Surrogate-model predictions

compound & theory & remark & work of separation [J m-2] \\
\hline
AlTi4N3(0001)/CaO(100) interface & surrogate r2SCAN+rVV10 & this method failed a lab check: work of separation & 0.94 \\
Co(0001) in contact with W-terminated W2B(001) & surrogate r2SCAN+rVV10 & this method has passed no lab check, and failed one on pairs that react & 5.61 \\
RuAl(110) in contact with ZnO(10−10) & surrogate r2SCAN+rVV10 & this method failed a lab check: a work of adhesion's change between two substrates & 1.92 \\
Pd3Te2(021)/YZn(110) interface & surrogate r2SCAN+rVV10 & - & 2.82 \\
V2C(110)/NaBr(110) interface & surrogate r2SCAN+rVV10 & this method failed a lab check: work of separation & 0.85 \\
YSe(100)/MgCu2(110) interface & surrogate r2SCAN+rVV10 & - & 1.68 \\
cubic ZnS(110)/Ga2AsP(100) [zincblende (110)] interface & surrogate r2SCAN+rVV10 & - & 1.6 \\
P-3m1 MgI2(0001) on R-3m KErS2(0001) & surrogate r2SCAN+rVV10 & - & 0.19 \\
Pm-3n Nb3Te(111) on P63mc Ru7B3(0001) & surrogate r2SCAN+rVV10 & - & 5.27 \\
ZrSi2(001)/Pt(111) interface & surrogate r2SCAN+rVV10 & - & 4.71 \\
Pt2Si3(0001)/BaSnO3(110) interface & surrogate r2SCAN+rVV10 & this method failed a lab check: work of separation & 2.56 \\
Nb2GaC(0001)/La2SiO5(010) interface & surrogate r2SCAN+rVV10 & this method failed a lab check: work of separation & 1.5 \\
Cu2GeTe3(010)/Zr(0001) interface & surrogate r2SCAN+rVV10 & - & 2.41 \\
Ni3Sn4(001)/InGaAs2(112) [zincblende (110)] interface & surrogate r2SCAN+rVV10 & this method failed a lab check: work of separation & 1.19 \\
P4/mmm CoPt(101) on I41/amd YPO4(100) & surrogate r2SCAN+rVV10 & this method failed a lab check: work of separation & 0.65 \\
ZrGe(010)/Nb5Ge3(110) interface & surrogate r2SCAN+rVV10 & - & 3.14 \\
Nb2AlC(0001)/Mo(110) interface & surrogate r2SCAN+rVV10 & - & 5.3 \\
Ag(111)/PbClF(001) interface & surrogate r2SCAN+rVV10 & this method failed a lab check: work of separation & 0.41 \\
C2/m Ni3Sn4(001) on I4/mmm Y2BiO2(001) & surrogate r2SCAN+rVV10 & - & 2.39 \\
Fm-3m Co2MnSi(111) on Pm-3m TbMg(111) & surrogate r2SCAN+rVV10 & - & 3.34 \\
AgMg(110) in contact with Y2O3(110) & surrogate r2SCAN+rVV10 & this method failed a lab check: a work of adhesion's change between two substrates & 1.41 \\
BaZnOS(010)/InAs(100) interface & surrogate r2SCAN+rVV10 & - & 0.54 \\
I4/mmm Pt2Si(112) on I4/mmm Mn2Au(001) & surrogate r2SCAN+rVV10 & - & 3.27 \\
Zr(0001) on La-ended La2SiO5(010) (X1 oxyorthosilicate structure) & surrogate r2SCAN+rVV10 & this method failed a lab check: a work of adhesion's change between two substrates & 1.89 \\